ML estimates for real and hypothetical materials:

When ZnFeB24C4 (space group P2) is calculated with ML-r2SCAN meta-GGA, the elastic constant (C11) is 513 GPa.
We ran ML-r2SCAN meta-GGA on CaNiRhP2 (space group P4/nmm) and found that its elastic constant (C11) is 221 GPa.
When Zn3RhPd2 (space group P4/mmm) is calculated with ML-r2SCAN meta-GGA, the elastic constant (C11) is 230 GPa.
When Cu5O4F (space group Pma2) is calculated with ML-r2SCAN meta-GGA, the elastic constant (C11) is 197 GPa.
When Sr5OSe4 (space group I4) is calculated with ML-r2SCAN+rVV10 and r2SCAN, the elastic constant (C11) is 93 GPa.
When EuAu2O2 (space group I4/mmm) is calculated with ML-r2SCAN meta-GGA, the elastic constant (C11) is 144 GPa.
When Na4Mn2(P2O7)F6 (space group P2/c) is calculated with ML-r2SCAN+U, the elastic constant (C11) is 88 GPa.
When Sc2Rh5P2 (space group P4/mmm) is calculated with ML-r2SCAN meta-GGA, the elastic constant (C11) is 306 GPa.
We ran ML-r2SCAN meta-GGA on LaCo2Al2B (space group P4/mmm) and found that its elastic constant (C11) is 279 GPa.
We ran ML-r2SCAN meta-GGA on BaSrOs2O6 (space group Pm-3m) and found that its elastic constant (C11) is 393 GPa.
When Y2Mn3W4 (space group P2_1/c) is calculated with ML-r2SCAN meta-GGA, the elastic constant (C11) is 219 GPa.
We ran ML-r2SCAN meta-GGA on TiRu6Zn5 (space group P2/m) and found that its elastic constant (C11) is 337 GPa.